Estimated by a model fitted to DFT

CsCl-type PrMg(110) grown on hexagonal Zr(101̄0) | ML-predicted r²SCAN+rVV10 | separation work: 2.28 J/m²
cubic YB₁₂(110) grown on monoclinic Nb₂O₅(100) | ML-predicted r²SCAN+rVV10 (remark: this method failed a lab check: work of separation) | separation work: 2.07 J/m²
Pm-3m YMg(100) on Cm AlGa3N4(010) [wurtzite (11-20)] | ML-predicted r²SCAN+rVV10 (remark: this method failed a lab check: work of separation) | separation work: 3.41 J/m²
tetragonal PaAs₂(001) grown on L12-ordered CuAu₃(100) | ML-predicted r²SCAN+rVV10 | separation work: 2.14 J/m²